Estimates from a network trained on simulations for possibly hypothetical materials (not first-principles results)

ML-r2SCAN+rVV10 run on Th (111)/SrTe (100) (remark: this method failed a lab check) finished: work of separation (WoS) = 0.8 J m-2
ML-DFT-r2SCAN run on intermetallic SrAg₂ (space group Imma, #74) finished: plasma frequency ωp = 4.5 eV
ML-DFT-r2SCAN run on cesium-intercalated graphite (CsC₈) (space group P6₂22, #180), neutral C vacancy, C-rich limit finished: formation energy E_f = 3.3 eV
ML-r2SCAN+U run on CaNi₂In(PO₄)₃ (space group Imma, #74) finished: bulk modulus B = 124 GPa
ML-DFT-r2SCAN run on thallium(III) chloride (TlCl₃) (space group Cmce, #64) finished: effective mass of electrons = 0.4 m₀
ML-r2SCAN+rVV10 run on calcium platinum sulfide (Ca₁₆PtS₁₅) (space group Im3̄m, #229), (211) surface finished: E_vac − E_VBM = 4.2 eV
ML-DFT-HSE06 run on Ba8Ca4La12B6O39 (space group Pbcm), interstitial B (remark: further charges may be stable) finished: charge-state transition level (0/1-) referenced to the VBM = 4.4 eV
ML-r2SCAN, quasi-harmonic to first order run on ordered Sr₀.₂₅Ca₀.₇₅SnO₃ (space group Pm, #6) finished: average linear CTE at 300 K (r2SCAN) = 8 ppm/°C
ML-DFT-r2SCAN run on lanthanum bismuth sulfide (La₄Bi₂S₉) (space group Ia3̄, #206) finished: low-frequency dielectric constant = 22
ML-HSE06 with spin–orbit coupling run on interface of Al₀.₂₅Ga₀.₇₅As with GaAs, pseudomorphic on AlAs₀.₆₂₅P₀.₃₇₅(001) (remark: this method failed a lab check) finished: VBO (Al₀.₂₅Ga₀.₇₅As − GaAs) = -0.2 eV
ML-r2SCAN+rVV10 run on 2L-NaW₂O₂Br₆ (remark: this method failed a lab check) finished: reversible work of separation per unit interface area = 0.24 J m-2
ML-r2SCAN+U run on lead cadmium tantalum oxide (Pb₂CdTa₂O₈) (space group C2/c, #15), T = 300 K finished: κL (isotopically pure) = 1.3 W/(m K)
an ML model of the study of a defect (r2SCAN, against HSE06's band edges) run on calcium magnesium oxide (Ca₄MgO₅) (space group I4, #79), interstitial Li (remark: further charges may be stable) finished: ΔEf of the defect at midgap under optimal growth conditions for its formation = 0.6 eV
ML-r2SCAN+rVV10 run on (100) ordered Sn₀.₇₅Ge₀.₂₅Te surface (space group I4̄3m, #217) finished: E_vac − E_VBM = 4.4 eV
ML-DFT-r2SCAN run on titanium cobalt aluminum phosphide (Ti₄Co₈AlP₃) (space group P1̄, #2) finished: bulk modulus B = 212 GPa
ML-r2SCAN+rVV10 run on monolayer MoSe₂ on a VSe₂ electrode finished: unrelaxed work of separation W_sep = 0.3 J m-2